Estimated by a model fitted to DFT

ML-estimated HSE06 gives a complex of a N dopant on an O site and a Zn dopant on an Al site in theta-Al2O3 a binding energy E_b (positive = bound) for N_O^× + Zn_Al′ -> (N_O-Zn_Al)′ of 0.14 eV.
ML-estimated HSE06 gives a complex of a Cl interstitial and a Li interstitial in diamond cubic Si (space group Fd-3m) a binding energy E_b (positive = bound) for Fermi energy at the valence band edge of -0.04 eV.
surrogate HSE06 predicts that a complex of a S dopant on an O site and a Co interstitial in rutile SnO2 (space group P4_2/mnm) has a binding energy E_b (positive = bound) for S_O^•••••• + Co_i^•• -> (S_O-Co_i)^•••••••• of -2.8 eV.
surrogate HSE06 predicts that a complex of a Be dopant on a Zr site and a Ga dopant on a Hf site in HfZrO4 (space group Pc) (atomically ordered alloy) has a binding energy E_b (positive = bound) for Be_Zr^• + Ga_Hf′ -> (Be_Zr-Ga_Hf)^× of 1.13 eV.
estimated HSE06 predicts that interstitial F next to interstitial Li in diamond-cubic Ge (space group Fd-3m) has a binding energy E_b (positive = bound) for neutral defects of 1.3 eV.
ML-estimated HSE06 gives a complex of a S dopant on an O site and a Sc dopant on a Ga site in β-Ga2O3 a binding energy E_b (positive = bound) for S_O^•• + Sc_Ga^× -> (S_O-Sc_Ga)^•• of -0.12 eV.
estimated HSE06 predicts that Hf on Si's site next to Sc on Si's site in α-quartz SiO2 (space group P3221) has a binding energy E_b (positive = bound) for neutral defects of 0.34 eV.
ML-estimated HSE06 predicts that a complex of a Be dopant on a Ga site and a Ta dopant on a Ga site in cubic GaAs has a binding energy E_b (positive = bound) for Be_Ga′ + Ta_Ga^• -> (Be_Ga-Ta_Ga)^× of 0.31 eV.